Surrogate-model predictions

monoclinic HfO2 in P21/c, Li on Hf's site next to Sc on Hf's site
functional: estimated HSE06
binding energy (positive if they attract) (Fermi level at the conduction band's bottom): -0.53 eV

alpha-quartz silica, Sn_Si-Ga_Si complex
functional: estimated HSE06
remark: shallow levels aren't counted
transition level above valence band (-1/-2): 7.29 eV

monoclinic zirconium dioxide in P21/c, Cu_i-Li_Zr complex
functional: ML-estimated HSE06
binding energy (positive if they attract) (Li_Zr(-3) + Cu_i(+1) → Li_Zr–Cu_i(-2)): 1.66 eV

beta-gallium(III) oxide in C2/m, Si_Ga-Ca_Ga complex
functional: ML-HSE06
binding energy (positive if they attract) (between neutral defects): 3.98 eV

zincblende silicon carbide, Fe_i-Be_Si complex
functional: surrogate HSE06
binding energy (positive if they attract) (Be_Si(-2) + Fe_i(+1) → Be_Si–Fe_i(-1)): 2.16 eV

α-aluminum oxide, Sn_Al-La_Al complex
functional: ML-predicted HSE06
remark: shallow levels aren't counted
transition level above valence band (-1/-2): 8.08 eV

wurtzite AlN in P63mc, C on N's site next to interstitial C
functional: ML-estimated HSE06
binding energy (positive if they attract) (C_N(-1) + C_i(+1) → C_N–C_i(0)): 2.34 eV

α-tin monoxide in P4/nmm, La_Sn-F_O complex
functional: ML-estimated HSE06
binding energy (positive if they attract) (F_O(+1) + La_Sn(-1) → F_O–La_Sn(0)): 0.47 eV

wurtzite gallium nitride, Re_Ga-F_N complex
functional: estimated HSE06
remark: shallow levels aren't counted
transition level above valence band (+4/+3): 0.54 eV

diamond (carbon), Cu_i-As_C complex
functional: ML-HSE06
remark: shallow levels aren't counted
transition level above valence band (+1/0): 2.68 eV

ordered Hf0.5Zr0.5O2 in Pc, Zn_Hf-Y_Hf complex, an ordered alloy
functional: estimated HSE06
binding energy (positive if they attract) (between neutral defects): 0.84 eV